Every entry in this file is a machine-learned estimate of what the listed functional would return, not a calculated or measured result. Some random noise has been added.

Next is Mn at an interstitial site paired with a single Ru interstitial at nearest-neighbour distance in silicon, where surrogate HSE06 puts the neutral-state binding energy at about 1.2 eV.
Estimated interstitial trapping energy (energy before capture minus energy after, neutral charge states throughout) for interstitial vanadium trapped by a vacancy decorated with three Se on adjacent substitutional sites in Si (surrogate HSE06): 1.25 eV.
For interstitial W next to B occupying one Ge site in SiGe, ordered as zinc blende (the real alloy is random), the binding energy (separated minus paired, all defects neutral) expected from surrogate HSE06 is about 0.90 eV.
Q: What is the surrogate HSE06 pair binding strength (energy by which the neutral pair lies below its separate neutral constituents) for the first-neighbour pair formed by substitutional Sb on the Si site and Y on the Si sublattice in SiGe? A: 1.18 eV.
Estimated binding energy (drop in energy from two distant neutral defects to one neutral pair) for substitutional Cd on the Ge site adjacent to a substitutional vanadium atom in germanium (surrogate HSE06): 0.60 eV.
In the surrogate HSE06 description of the nearest-neighbour pair of As substituting for Ge and a single vanadium atom replacing Ge in SiGe, ordered as zinc blende (the real alloy is random), the defect-pair binding energy (all species neutral, positive for attraction) is 0.9 eV.
Checked the surrogate HSE06 neutral binding energy (referenced to the two isolated neutral defects, positive if pairing is favoured) for the Co_Si substitutional defect as a nearest neighbour of the B-on-Si substitution in SiGe (F-43m) and got 0.21 eV.
Using surrogate HSE06, we find that the defect binding energy (pair and separate parts all uncharged, positive means bound) for a complex of As on a host lattice site and the Ag_i defect at nearest-neighbour separation in Ge is about 0.0 eV.
Evaluating the pair dissociation energy (energy needed to split the neutral pair into isolated neutral defects) for the nearest-neighbour configuration of Co on the Si sublattice and the Ta_Ge substitutional defect in SiGe, ordered as zinc blende (the real alloy is random) with surrogate HSE06 gives 2.8 eV.
Entry for a vacancy with one Ga and three C on neighbouring lattice sites in silicon (remark: all defects neutral): surrogate HSE06 total binding energy = 2.9 eV.
